Within ML-r²SCAN+rVV10 and r²SCAN, Ra(OH)I (space group Pnma) is found to have an electron polaron binding of 57 meV.

Within ML-r2SCAN meta-GGA, B$_3$O$_6$Tl (space group Pca2$_1$) is found to have an electron polaron binding of 144 meV.

Within ML-r2SCAN meta-GGA, Be$_2$O$_6$PdZr (space group Fm$\bar{3}$m) is found to have an electron polaron binding of 113 meV.

Cd$_3$O$_8$Ta$_2$ (space group P2$_1$/c) was studied in ML-r2SCAN meta-GGA, where its electron polaron binding equals 114 meV.

GaMg$_2$N$_4$V (space group Pmn2$_1$) was studied in ML-r2SCAN meta-GGA, where its electron polaron binding equals 177 meV.

Within ML-r2SCAN meta-GGA, B$_2$GaO$_6$Sc (space group R$\bar{3}$) is found to have an electron polaron binding of 354 meV.

Within ML-r2SCAN meta-GGA, BiO$_6$SbTi (space group P312) is found to have an electron polaron binding of 162 meV.

Within ML-r2SCAN meta-GGA, O$_8$RhSbSr$_4$ (space group Cmmm) is found to have an electron polaron binding of 132 meV.

FGe$_2$LuO$_5$ (space group Pnma) was studied in ML-r2SCAN meta-GGA, where its electron polaron binding equals 127 meV.

Mg4TeSe2S (space group I-42m) was studied in ML-r2SCAN meta-GGA, where its electron polaron binding equals 30 meV.

Within ML-r²SCAN+rVV10 and r²SCAN, O$_2$PScSe$_2$ (space group P$\bar{1}$) is found to have an electron polaron binding of 98 meV.

Cu2Be3Te4 (space group P-4m2) was studied in ML-r²SCAN+rVV10 and r²SCAN, where its electron polaron binding equals 9 meV.

RaS$_3$Sn (space group P6$_3$/mmc) was studied in ML-r²SCAN+rVV10 and r²SCAN, where its electron polaron binding equals 34 meV.

Within ML-r2SCAN meta-GGA, B$_3$Ge$_5$La$_3$MgO$_{20}$ (space group Pbam) is found to have an electron polaron binding of 149 meV.

Within ML-r2SCAN meta-GGA, Lu$_2$MoO$_6$ (space group I$\bar{4}$2m) is found to have an electron polaron binding of 326 meV.

KNaS (space group Pnma) was studied in ML-r²SCAN+rVV10 and r²SCAN, where its electron polaron binding equals 64 meV.